At the ML model of the study of adsorption in HSE06 (starting from r2SCAN's structures) level, the (0001) Ti3Sn25 surface [R-3m, #166] shows an adsorption energy of H by HSE06 of 0.0 eV.
At the ML-r2SCAN with HSE06's shift level, amorphous Ta0.35La0.34Si0.21Hf0.1O2 (remark: a learned potential made the glass; this method failed a lab check) shows an estimated Tauc gap of 5.2 eV.